Predictions of a model fitted to DFT for materials that may not exist:

ML-r²SCAN predicts that non-crystalline Si0.53N0.24B0.23 (remark: a learned potential made the glass) has a formation energy per atom of -0.26 eV atom⁻¹. ML-r2SCAN+rVV10 gives non-crystalline La0.6Hf0.27Zr0.13O1.7 (remark: a learned potential made the glass) a formation energy per atom of -3.74 eV atom⁻¹. ML-r²SCAN gives a-C14Fe69Na17 (remark: a learned potential made the glass) a formation energy per atom of 0.26 eV atom⁻¹. ML-r2SCAN+rVV10 predicts that amorphous Zn52Ga29Al19 oxide (remark: a learned potential made the glass) has a formation energy per atom of -2.04 eV atom⁻¹. ML-r²SCAN predicts that amorphous Ti80Fe20 (remark: a learned potential made the glass) has a formation energy per atom of 0.07 eV atom⁻¹. ML-r2SCAN+rVV10 gives non-crystalline Zr0.44Y0.33Mg0.11Nb0.12O1.785 (remark: a learned potential made the glass) a formation energy per atom of -3.57 eV atom⁻¹. ML-r2SCAN+rVV10 predicts that non-crystalline Hf0.61Zr0.28Ti0.11O2 (remark: a learned potential made the glass) has a formation energy per atom of -3.67 eV atom⁻¹. ML-r2SCAN+rVV10 gives non-crystalline Si0.65P0.24Zr0.11O2.12 (remark: a learned potential made the glass) a formation energy per atom of -2.87 eV atom⁻¹. ML-r2SCAN+rVV10 predicts that non-crystalline Ga0.9Sn0.1O1.55 (remark: a learned potential made the glass) has a formation energy per atom of -1.97 eV atom⁻¹. ML-r2SCAN+rVV10 gives non-crystalline In0.47Ga0.39Zn0.14O1.43 (remark: a learned potential made the glass) a formation energy per atom of -1.84 eV atom⁻¹. ML-r2SCAN+rVV10 gives non-crystalline Nb0.44W0.31La0.2Si0.05O2.43 (remark: a learned potential made the glass) a formation energy per atom of -2.79 eV atom⁻¹. ML-r2SCAN+rVV10 gives non-crystalline Ge18In17S65 (remark: a learned potential made the glass) a formation energy per atom of -0.41 eV atom⁻¹. ML-r2SCAN+rVV10 predicts that amorphous Sb24Ge14Te47Se15 (remark: a learned potential made the glass) has a formation energy per atom of -0.01 eV atom⁻¹. ML-r2SCAN+rVV10 predicts that non-crystalline Zn0.54Si0.27Ga0.12Sn0.07O1.4 (remark: a learned potential made the glass) has a formation energy per atom of -2.10 eV atom⁻¹. ML-r²SCAN predicts that a-B24Ni76 (remark: a learned potential made the glass) has a formation energy per atom of -0.10 eV atom⁻¹. ML-r2SCAN+rVV10 predicts that amorphous Hf49Si43Mo8 oxynitride with 17% N (remark: a learned potential made the glass) has a formation energy per atom of -2.93 eV atom⁻¹. ML-r2SCAN+rVV10 gives non-crystalline Si0.82B0.13Li0.05O1.86 (remark: a learned potential made the glass) a formation energy per atom of -2.91 eV atom⁻¹. ML-r2SCAN+rVV10 gives non-crystalline As28Ge54Sb7Te11 (remark: a learned potential made the glass) a formation energy per atom of 0.12 eV atom⁻¹. ML-r²SCAN predicts that a-Ca30Co18Fe44Si8 (remark: a learned potential made the glass) has a formation energy per atom of 0.06 eV atom⁻¹. ML-r2SCAN+rVV10 gives non-crystalline Al0.37Si0.38Hf0.25O1.815 (remark: a learned potential made the glass) a formation energy per atom of -3.22 eV atom⁻¹. ML-r2SCAN+rVV10 gives amorphous Zr37Al30Cu22Ta11 oxide (remark: a learned potential made the glass) a formation energy per atom of -3.08 eV atom⁻¹. ML-r2SCAN+rVV10 predicts that amorphous La76Zr24 oxide (remark: a learned potential made the glass) has a formation energy per atom of -3.70 eV atom⁻¹. ML-r2SCAN+rVV10 gives non-crystalline YLaOxNy (Y:La = 55:45, O:N = 53:47) (remark: a learned potential made the glass) a formation energy per atom of -2.60 eV atom⁻¹. ML-r2SCAN+rVV10 predicts that non-crystalline Te0.5Hf0.5O2 (remark: a learned potential made the glass) has a formation energy per atom of -2.38 eV atom⁻¹.